the Ga0.4375Al0.5625Sb/In0.1875Al0.8125As0.625Sb0.375 heterojunction on InP(001) was studied in ML-HSE06 + spin-orbit coupling (remark: this method failed a lab check), where its CBO (In0.1875Al0.8125As0.625Sb0.375 − Al0.5625Ga0.4375Sb) equals 0.02 eV.
Within ML-HSE06 + spin-orbit coupling, the In0.3125Al0.4375Ga0.25N/In0.25Al0.4375Ga0.3125N heterojunction on GaN(0001) (remark: this method failed a lab check) is found to have a CBO (In0.25Al0.4375Ga0.3125N − In0.3125Al0.4375Ga0.25N) of 0.20 eV.
Within ML-HSE06 + spin-orbit coupling, the Ga0.8125In0.1875As/Ge0.625Si0.375 heterojunction on GaAs(001) (remark: this method failed a lab check) is found to have a CBO (Si0.375Ge0.625 − In0.1875Ga0.8125As) of 0.09 eV.
the AlAs/In0.1875Al0.5625Ga0.25As heterojunction on GaAs(001) was studied in ML-HSE06 + spin-orbit coupling (remark: this method failed a lab check), where its CBO (In0.1875Al0.5625Ga0.25As − AlAs) equals 0.19 eV.
the Ga0.8125In0.1875Sb/Hg0.5Zn0.5S0.3125Se0.6875 heterojunction on In0.25Al0.75Sb(001) was studied in ML-HSE06 + spin-orbit coupling (remark: this method failed a lab check), where its CBO (Hg0.5Zn0.5S0.3125Se0.6875 − In0.1875Ga0.8125Sb) equals -0.69 eV.
Within ML-HSE06 + spin-orbit coupling, the Ge0.15625Si0.84375/Ge0.53125Si0.46875 heterojunction on Si0.375Ge0.625(001) (remark: this method failed a lab check) is found to have a CBO (Si0.46875Ge0.53125 − Si0.84375Ge0.15625) of 0.36 eV.
Within ML-HSE06 + spin-orbit coupling, the AlP0.125As0.875/Ga0.0625Al0.9375As heterojunction on Ge(110) (remark: this method failed a lab check) is found to have a CBO (Al0.9375Ga0.0625As − AlAs0.875P0.125) of 0.07 eV.
Within ML-HSE06 + spin-orbit coupling, the Sn0.03125Si0.96875/Si0.59375Ge0.3125Sn0.09375 heterojunction on Si0.5Ge0.5(001) (remark: this method failed a lab check) is found to have a CBO (Si0.59375Ge0.3125Sn0.09375 − Si0.96875Sn0.03125) of 0.33 eV.
GaAs0.25Sb0.75/Zn0.8125Cd0.1875Te on Zn0.5Cd0.5Se(001) was studied in ML-HSE06 + spin-orbit coupling (remark: this method failed a lab check), where its CBO (Zn0.8125Cd0.1875Te − GaAs0.25Sb0.75) equals 0.56 eV.
Within ML-HSE06 + spin-orbit coupling, the ZnTe/CdTe0.0625Se0.9375 heterojunction on Zn0.8125Mg0.1875Te(001) (remark: this method failed a lab check) is found to have a CBO (CdSe0.9375Te0.0625 − ZnTe) of -1.31 eV.
Zn0.625Cd0.375Se/In0.875Ga0.125As0.1875P0.8125 on GaP(110) was studied in ML-HSE06 + spin-orbit coupling (remark: this method failed a lab check), where its CBO (In0.875Ga0.125As0.1875P0.8125 − Zn0.625Cd0.375Se) equals -0.11 eV.
Within ML-HSE06 + spin-orbit coupling, the InP0.4375As0.5625/Al0.5625Ga0.4375P heterojunction on GaAs(001) (remark: this method failed a lab check) is found to have a CBO (Ga0.4375Al0.5625P − InAs0.5625P0.4375) of 0.32 eV.